Predictions of a model fitted to DFT for real and hypothetical materials.

- Ca2Ru3O8 (space group No. 186): ML-r2SCAN+U and HSE06 highest polar longitudinal frequency 693 cm-1
- LiSmS2 (space group Pc): ML-r2SCAN and r2SCAN+rVV10 highest polar longitudinal frequency 411 cm-1
- CdYVS4 (space group No. 8): ML-r2SCAN+U+rVV10 and HSE06 highest polar longitudinal frequency 389 cm-1
- NaScCl4 (space group P212121): ML-r2SCAN+rVV10 and r2SCAN highest polar longitudinal frequency 385 cm-1
- ReI3 (space group No. 166): ML-r2SCAN and r2SCAN+rVV10 highest polar longitudinal frequency 243 cm-1
- NiPSe4 (space group No. 5): ML-r2SCAN+rVV10 and PBEsol+U highest polar longitudinal frequency 445 cm-1
- CsPPdO2F10 (space group No. 155): ML-r2SCAN and r2SCAN+rVV10 highest polar longitudinal frequency 1118 cm-1
- SbO2 (space group No. 62): ML-r2SCAN and r2SCAN+rVV10 highest polar longitudinal frequency 783 cm-1